formula & symmetry & method & predicted gap slope with log volume [eV] \\
\hline
O11Pt7Zr2 & Amm2 & ML-r2SCAN+U & -1.33 \\
FH11Mg9N2O3 & P-1 & ML-r2SCAN+rVV10 & -3.76 \\
B9Br3H9 & P-1 & ML-r2SCAN+rVV10 & 1.28 \\
CaNiPtO4 & Imma & ML-r2SCAN+U & -0.09 \\
AgBa2Co11CrO22Y & P2_1/c & ML-r2SCAN+U & 1.32 \\
Mo2N10Zn11 & Cmce & ML-r2SCAN & -0.27 \\
Co4HgO7 & C2/m & ML-r2SCAN & -0.32 \\
Sr3In2N4 & C2/c & ML-r2SCAN & -3.67 \\